Estimates for ideal, clean interfaces

cubic rhodium silicide (110)/trigonal hafnium disulfide (0001) stack | ML-predicted r²SCAN+rVV10 (remark: this method failed a lab check: work of separation) | work of separation: 0.45 J/m²